Estimated by a model fitted to DFT

1. I4/mcm CuAl2(101) on Cmcm HfGe2(001): surrogate r²SCAN+rVV10 W_sep 2 J m-2
2. Mo(110) [Im-3m]/CuInS2(101) [I-42d] interface: surrogate r²SCAN+rVV10 (remark: this method failed a lab check: work of separation) W_sep 2.72 J m-2
3. SrSe(100) [Fm-3m]/Mg2SiO4(010) [Pnma] interface: surrogate r²SCAN+rVV10 W_sep 0.96 J m-2
4. Fm-3m HfN(100) on P63/mmc BaAgP(10-10): surrogate r²SCAN+rVV10 (remark: this method failed a lab check: work of separation) W_sep 1 J m-2
5. PdSi(101) [Pnma]/SrMg2Sb2(0001) [P-3m1] interface: surrogate r²SCAN+rVV10 (remark: this method failed a lab check: work of separation) W_sep 1.47 J m-2
6. Ti3AlC(111) [Pm-3m]/Cu(111) [Fm-3m] interface: surrogate r²SCAN+rVV10 W_sep 3.76 J m-2
7. BiGaO3(100) [Pcca]/AlGaN2(010) [Pmc21] [wurtzite (10-10)] interface: surrogate r²SCAN+rVV10 W_sep 2.29 J m-2
8. Os(0001) [P63/mmc]/Zr5Te4(110) [I4/m] interface: surrogate r²SCAN+rVV10 W_sep 2.33 J m-2
9. TiAl3(001) [I4/mmm]/ScPd3(100) [Pm-3m] interface: surrogate r²SCAN+rVV10 W_sep 5.18 J m-2
10. Si2N2O(110) [Cmc21]/Bi2Sn2O7(110) [Fd-3m] interface: surrogate r²SCAN+rVV10 W_sep 1.54 J m-2
11. SrMg2N2(0001) [P-3m1]/AlNbO4(001) [C2/m] interface: surrogate r²SCAN+rVV10 W_sep 1.08 J m-2
12. NdPt2(110) [Fd-3m]/GdGaO3(001) [Pnma] interface: surrogate r²SCAN+rVV10 (remark: this method failed a lab check: work of separation) W_sep 2.11 J m-2
13. Pm-3m LiTl(100) on P4/nmm TaMoN(001): surrogate r²SCAN+rVV10 W_sep 1.35 J m-2
14. WC(10-10) [P-6m2]/Cr3C2(001) [Pnma] interface: surrogate r²SCAN+rVV10 W_sep 6.28 J m-2
15. NbPd3(001) [I4/mmm]/YIr2(111) [Fd-3m] interface: surrogate r²SCAN+rVV10 W_sep 4.09 J m-2
16. Sb(0001) [R-3m]/GeSe(001) [Pnma] interface: surrogate r²SCAN+rVV10 (remark: this method failed a lab check: work of separation) W_sep 0.3 J m-2